Surrogate-model predictions

orthorhombic FeAl$_3$Si$_2$(100) deposited on cubic TiPtSn(100) was studied in ML-estimated r2SCAN+rVV10 (remark: this method failed a lab check: work of separation), where its work of separation (WoS) equals 2.44 J/m2.
cubic LaPb$_3$(111) deposited on tetragonal LuVO$_4$(100) was studied in ML-estimated r2SCAN+rVV10 (remark: this method failed a lab check: work of separation), where its work of separation (WoS) equals 0.93 J/m2.
Within ML-estimated r2SCAN+rVV10, L-Mg$_2$NF(001) deposited on cubic CoO(100) is found to have a work of separation (WoS) of 2.35 J/m2.
I4/mmm MoSi2(101) on P-3m1 PtSe2(0001) was studied in ML-estimated r2SCAN+rVV10, where its work of separation (WoS) equals 0.85 J/m2.
tetragonal PaAs$_2$(001) deposited on cubic ZnTe(110) was studied in ML-estimated r2SCAN+rVV10 (remark: this method failed a lab check: work of separation), where its work of separation (WoS) equals 0.38 J/m2.
Within ML-estimated r2SCAN+rVV10, wurtzite-derived Zn$_2$PN$_3$(100) deposited on anosovite-type Ta$_3$N$_5$(110) is found to have a work of separation (WoS) of 1.56 J/m2.
Within ML-estimated r2SCAN+rVV10, bct In(001) deposited on orthorhombic V$_3$B$_4$(001) is found to have a work of separation (WoS) of 3.1 J/m2.
AgMg(110) on MoN(0001) (δ-MoN structure) was studied in ML-estimated r2SCAN+rVV10 (remark: this method has passed no lab check, and failed one on pairs that react), where its interfacial cleavage energy equals 2.61 J/m2.